Ba2Mg9Ru (P4/mmm) by ML-r2SCAN meta-GGA => electronic density of states at the Fermi level N(EF) 0.664 per eV per atom